# Output of a DFT surrogate for possibly hypothetical materials

tetragonal CsPdAsS4 (I4/mcm, No. 140) | ML-r²SCAN+rVV10 | electron mass (in the ab plane) 1.10 m_e